Machine-learning estimates, not calculations

estimated DFT-HSE06 run on gallium phosphide GaP, carbon–vacancy defect pair (C_P–V_P) finished: pair binding energy for C_P′ + V_P^{•} -> (C_P-V_P)^{×} (energy released on pairing) = 0.56 eV
estimated DFT-HSE06 run on α-quartz SiO2 in P3_221, no. 154, nitrogen–niobium defect pair (N_O–Nb_Si) finished: pair binding energy for N_O′ + Nb_Si^{×} -> (N_O-Nb_Si)′ (energy released on pairing) = 0.41 eV
ML-predicted DFT-HSE06 run on beta-Ga2O3, magnesium–selenium defect pair (Mg_Ga–Se_O) (remark: shallow levels aren't counted) finished: E(+3/+1) - E_VBM = 1.23 eV
estimated DFT-r2SCAN run on TiC in Fm-3m, In migration by the vacancy mechanism, rock-salt, on Ti's site, paired with a vacancy of Ti finished: migration barrier = 5.49 eV
estimated DFT-HSE06 run on aluminum nitride AlN, lithium replacing aluminum complexed with an interstitial vanadium atom finished: pair binding energy for neutral pair from neutral constituents (energy released on pairing) = 7.35 eV
ML-predicted DFT-HSE06 run on InP in F-43m, Cr migration by the interstitial mechanism, zinc-blende, charge +2 finished: migration barrier = 0.99 eV
estimated DFT-HSE06 run on Si, cobalt–oxygen defect pair (Co_i–O_i) finished: pair binding energy for Co_i^{•} + O_i^{×} -> (Co_i-O_i)^{•} (energy released on pairing) = 0.41 eV
estimated DFT-HSE06 run on Ge, copper–phosphorus defect pair (Cu_Ge–P_Ge) finished: pair binding energy for p-type limit, E_F = E_v (energy released on pairing) = 0.73 eV
surrogate DFT-HSE06 run on alpha-Al2O3 in R-3c, no. 167, carbon–lithium defect pair (C_Al–Li_i) finished: pair binding energy for C_Al^{••} + Li_i^{•} -> (C_Al-Li_i)^{•••} (energy released on pairing) = 0.07 eV
surrogate DFT-r2SCAN run on 3C-SiC, Ca_i diffusion, charge state +2 finished: migration barrier = 2.28 eV
ML-estimated DFT-HSE06 run on cubic diamond (C), beryllium–manganese defect pair (Be_C–Mn_i) finished: pair binding energy for Be_C′ + Mn_i^{••} -> (Be_C-Mn_i)^{•} (energy released on pairing) = 5.35 eV
ML-estimated DFT-HSE06 run on monoclinic HfO2 in P2_1/c, no. 14, barium–lithium defect pair (Ba_Hf–Li_Hf) finished: pair binding energy for Ba_Hf^{×} + Li_Hf^{×} -> (Ba_Hf-Li_Hf)^{×} (energy released on pairing) = 2.28 eV
estimated DFT-HSE06 run on h-BN, arsenic–beryllium defect pair (As_N–Be_B) (remark: shallow levels aren't counted) finished: E(+1/0) - E_VBM = 1.8 eV
ML-predicted DFT-r2SCAN run on rhombohedral LiTaO3, Co_i diffusion, charge state 0 finished: migration barrier = 0.83 eV
ML-estimated DFT-HSE06 run on CuAu-type In0.5Ga0.5As, hafnium–tungsten defect pair (Hf_In–W_In), ordered arrangement of the alloy atoms finished: pair binding energy for neutral pair from neutral constituents (energy released on pairing) = -0.16 eV
estimated DFT-HSE06 run on tungstenite (WS2) in P6_3/mmc, no. 194, gallium–sodium defect pair (Ga_W–Na_i) (remark: shallow levels aren't counted) finished: E(0/−1) - E_VBM = 0.18 eV